compound & theory & remark & volumetric mass density [g/cc] \\
\hline
a-SbTeSe (atomic ratio Sb:Te:Se = 31:31:38) & ML-r2SCAN+rVV10 & a learned potential made the glass & 5.49 \\
a-AsSbTe (atomic ratio As:Sb:Te = 31:18:51) & ML-r2SCAN+rVV10 & a learned potential made the glass & 5.59 \\
a-Ta–Si–Zr–O (15.1 at.% Ta, 8.9 at.% Si, 6.8 at.% Zr and 69.2 at.% O) & ML-r2SCAN+rVV10 & a learned potential made the glass & 5.63 \\
amorphous Al87B13 oxide & ML-r2SCAN+rVV10 & a learned potential made the glass & 3.05 \\
a-Sn–Si–Zn–O (18.5 at.% Sn, 11.5 at.% Si, 4.9 at.% Zn and 65 at.% O) & ML-r2SCAN+rVV10 & a learned potential made the glass & 4.97 \\
a-In–W–O (19.4 at.% In, 12.9 at.% W and 67.7 at.% O) & ML-r2SCAN+rVV10 & a learned potential made the glass & 6.70 \\
a-Si–W–Al–P–O (14.24 at.% Si, 11.87 at.% W, 2.67 at.% Al, 0.89 at.% P and 70.33 at.% O) & ML-r2SCAN+rVV10 & a learned potential made the glass & 3.77 \\
amorphous Hf54Ta24Te22 oxide & ML-r2SCAN+rVV10 & a learned potential made the glass & 7.91 \\
a-Sr–Zr–O–N (25.4 at.% Sr, 19.2 at.% Zr, 38.8 at.% O and 16.6 at.% N) & ML-r2SCAN+rVV10 & a learned potential made the glass & 4.75 \\
amorphous Si39W36Ge18Ti7 oxide & ML-r2SCAN+rVV10 & a learned potential made the glass & 3.87 \\
amorphous In43Si32W25 oxide & ML-r2SCAN+rVV10 & a learned potential made the glass & 5.31 \\
amorphous Te67Si33 oxide & ML-r2SCAN+rVV10 & a learned potential made the glass & 4.67 \\
amorphous W73B17P10 & ML-r2SCAN & a learned potential made the glass & 16.26 \\
a-Hf–Al–Si–O (21.6 at.% Hf, 9.1 at.% Al, 4.2 at.% Si and 65.2 at.% O) & ML-r2SCAN+rVV10 & a learned potential made the glass & 7.30 \\
a-GeTeS (atomic ratio Ge:Te:S = 36:30:34) & ML-r2SCAN+rVV10 & a learned potential made the glass & 4.21 \\
amorphous Pb66Ti34 & ML-r2SCAN+rVV10 & a learned potential made the glass & 8.79 \\
a-GeAsP (atomic ratio Ge:As:P = 34:43:23) & ML-r2SCAN+rVV10 & a learned potential made the glass & 4.55 \\
a-Si–Zr–Al–O (19.8 at.% Si, 12.4 at.% Zr, 1.3 at.% Al and 66.4 at.% O) & ML-r2SCAN+rVV10 & a learned potential made the glass & 3.33 \\
amorphous Al44Sb30Si17Ge9 oxide & ML-r2SCAN+rVV10 & a learned potential made the glass & 4.06 \\
amorphous Ge9Sb5Se86 & ML-r2SCAN+rVV10 & a learned potential made the glass & 4.33 \\
amorphous Te64Nb22Ge9Ta5 oxide & ML-r2SCAN+rVV10 & a learned potential made the glass & 5.34 \\
amorphous As13In49Se38 & ML-r2SCAN+rVV10 & a learned potential made the glass & 5.97 \\
a-Si–Ge–Zr–O (19 at.% Si, 9.3 at.% Ge, 5 at.% Zr and 66.7 at.% O) & ML-r2SCAN+rVV10 & a learned potential made the glass & 3.00 \\
a-Ti–La–Sr–O–N (28.4 at.% Ti, 5.4 at.% La, 2.2 at.% Sr, 58.3 at.% O and 5.8 at.% N) & ML-r2SCAN+rVV10 & a learned potential made the glass & 4.48 \\
a-Zr–Ba–O (32.7 at.% Zr, 1 at.% Ba and 66.3 at.% O) & ML-r2SCAN+rVV10 & a learned potential made the glass & 5.49 \\
a-Hf–Si–La–O (17 at.% Hf, 12.6 at.% Si, 4.4 at.% La and 65.9 at.% O) & ML-r2SCAN+rVV10 & a learned potential made the glass & 6.32 \\
amorphous Si90B10 oxynitride with 47% N & ML-r2SCAN+rVV10 & a learned potential made the glass & 2.60 \\
a-BTeS (atomic ratio B:Te:S = 22:41:37) & ML-r2SCAN+rVV10 & a learned potential made the glass & 3.88 \\
a-Si–Lu–B–O (23.6 at.% Si, 10.2 at.% Lu, 1.4 at.% B and 64.7 at.% O) & ML-r2SCAN+rVV10 & a learned potential made the glass & 4.15 \\
amorphous Zr54Ti46 & ML-r2SCAN & a learned potential made the glass & 5.76 \\
FeAlTa amorphous alloy (atomic ratio Fe:Al:Ta = 76:12:12) & ML-r2SCAN & a learned potential made the glass & 8.68 \\
a-Si–La–Al–O–N (31.1 at.% Si, 5.6 at.% La, 3.2 at.% Al, 30.1 at.% O and 30.1 at.% N) & ML-r2SCAN+rVV10 & a learned potential made the glass & 3.47 \\